Learned estimates of DFT results.

formula; method; free energy of segregation to grain boundaries [eV]
gold containing dissolved cadmium at 600 kelvin; ML-r2SCAN; -0.23
aluminum containing dissolved hydrogen at 550 kelvin; ML-r2SCAN; -0.20
aluminum containing dissolved bromine at 700 kelvin; ML-r2SCAN; -1.61
copper containing dissolved iodine at 400 kelvin; ML-r2SCAN; -1.32
aluminum containing dissolved barium at 550 kelvin; ML-r2SCAN; -2.25
aluminum containing dissolved fluorine at 750 kelvin; ML-r2SCAN; -0.73
aluminum containing dissolved lithium at 800 kelvin; ML-r2SCAN; -0.21
iridium containing dissolved titanium at 650 kelvin; ML-r2SCAN; -0.21
Ta in Pd at 650 K; ML-r2SCAN; -0.04
gold containing dissolved technetium at 600 kelvin; ML-r2SCAN; -0.10
copper containing dissolved hydrogen at 500 kelvin; ML-r2SCAN; -0.22
ruthenium containing dissolved chromium at 500 kelvin; ML-r2SCAN; -0.18
platinum containing dissolved lead at 850 kelvin; ML-r2SCAN; -0.54
Cr in Ta at 600 K; ML-r2SCAN; -0.62
copper containing dissolved tellurium at 500 kelvin; ML-r2SCAN; -0.96
palladium containing dissolved rhodium at 500 kelvin; ML-r2SCAN; -0.11
Na in Al at 900 K; ML-r2SCAN; -0.76
Sr in Ag at 550 K; ML-r2SCAN; -0.92
ruthenium containing dissolved technetium at 800 kelvin; ML-r2SCAN; -0.10
Sb in Co at 600 K; ML-r2SCAN; -0.68
aluminum containing dissolved cadmium at 550 kelvin; ML-r2SCAN; -0.38
iridium containing dissolved potassium at 550 kelvin; ML-r2SCAN; -2.13
titanium containing dissolved hafnium at 650 kelvin; ML-r2SCAN; -0.14
copper containing dissolved bromine at 800 kelvin; ML-r2SCAN; -1.10